Estimated by a model fitted to DFT

According to ML-predicted HSE06, a F atom occupying a S site next to a Hf atom occupying a Mo site in bulk 2H-MoS2 (remark: shallow levels aren't counted) has a position of the 0/-1 level above the VBM of 0.28 eV.
At the ML-estimated HSE06 level, selenium at an oxygen site paired with a tin atom occupying a titanium site in anatase TiO2 (I41/amd) shows a binding energy (attraction positive) for Se_O(0) + Sn_Ti(0) → Se_O–Sn_Ti(0) of 0.03 eV.
At the estimated HSE06 level, interstitial copper beside a vacancy on the hafnium site in monoclinic HfO2 (P21/c) shows an energy released by the reaction v_Hf(-4) + Cu_i(+2) → v_Hf–Cu_i(-2) of 4.4 eV.
At the ML-HSE06 level, a complex of In substituting for Ge and a Co atom at an interstitial site in quartz-type GeO2 (remark: shallow levels aren't counted) shows a ε(+2/+1) referenced to the valence band edge of 0.09 eV.